Machine-learning estimates, not calculations

Calculations on the Ru7B3(10-10)/In6S7(001) interface with estimated r2SCAN+rVV10 (remark: this method failed a lab check: work of separation) yield a work of separation of 2.11 J m-2. Calculations on the ErMg(111)/Mo(111) interface with estimated r2SCAN+rVV10 yield a work of separation of 3.59 J m-2. Calculations on the InP(110)/CaPtF6(01-12) interface with estimated r2SCAN+rVV10 yield a work of separation of 0.7 J m-2. With estimated r2SCAN+rVV10, we obtain for the Pd2Ge(10-10)/monoclinic HfO2(10-1) interface (remark: this method failed a lab check: work of separation) a work of separation of 1.38 J m-2. With estimated r2SCAN+rVV10, we obtain for the LuNiSb(110)/RbSmO2(10-14) interface a work of separation of 1.04 J m-2. With estimated r2SCAN+rVV10, we obtain for the CuAu3(111)/SiO2(101) [I-42d] interface (remark: this method failed a lab check: work of separation) a work of separation of 1.75 J m-2. With estimated r2SCAN+rVV10, we obtain for the FePt(001)/CuInS2(110) interface (remark: this method failed a lab check: work of separation) a work of separation of 2.31 J m-2. Calculations on the Sc5Si3(0001)/Sc5Ge3(0001) interface with estimated r2SCAN+rVV10 yield a work of separation of 3.22 J m-2. With estimated r2SCAN+rVV10, we obtain for the LiGa(111)/NiSi2(111) interface a work of separation of 1.47 J m-2. Calculations on the Mg(0001)/SrWO4(101) interface with estimated r2SCAN+rVV10 (remark: this method failed a lab check: work of separation) yield a work of separation of 0.47 J m-2. Calculations on the CuAu(001)/ScSe(100) interface with estimated r2SCAN+rVV10 yield a work of separation of 1.57 J m-2. With estimated r2SCAN+rVV10, we obtain for Cmcm ScGe2(021) on Pm-3m SrZrO3(110) (remark: this method failed a lab check: work of separation) a work of separation of 1.36 J m-2. With estimated r2SCAN+rVV10, we obtain for the ThN(111)/Cd(0001) interface a work of separation of 1.95 J m-2. Calculations on Pnma Ni3B(011) on R-3c Ti2O3(01-12) with estimated r2SCAN+rVV10 yield a work of separation of 2.57 J m-2. Calculations on the ZrB2(0001)/ScPt3(111) interface with estimated r2SCAN+rVV10 yield a work of separation of 5.01 J m-2. Calculations on Pnma CoB(001) on Pm-3m SrTiO3(110) with estimated r2SCAN+rVV10 (remark: this method failed a lab check: work of separation) yield a work of separation of 1.6 J m-2. With estimated r2SCAN+rVV10, we obtain for the Sb2Te(0001)/YGe3(010) interface a work of separation of 1.46 J m-2. Calculations on the RuAl(111)/Li(110) interface with estimated r2SCAN+rVV10 yield a work of separation of 2.82 J m-2. Calculations on Pmmn TaNi3(001) on P-31m Li2ZrF6(10-11) with estimated r2SCAN+rVV10 (remark: this method failed a lab check: work of separation) yield a work of separation of 0.38 J m-2. With estimated r2SCAN+rVV10, we obtain for the Ta2Te3(20-1)/PdCoO2(01-12) interface a work of separation of 0.65 J m-2. Calculations on P42/mnm ZnSb2O6(101) on R-3c GaF3(01-12) with estimated r2SCAN+rVV10 yield a work of separation of 1.58 J m-2. Calculations on the Ca2Si(100)/RbNdSe2(10-14) interface with estimated r2SCAN+rVV10 yield a work of separation of 0.87 J m-2. With estimated r2SCAN+rVV10, we obtain for the TaP(001)/Tm(10-10) interface a work of separation of 3.74 J m-2. Calculations on the CuAu(110)/HfSiS(001) interface with estimated r2SCAN+rVV10 yield a work of separation of 1.04 J m-2.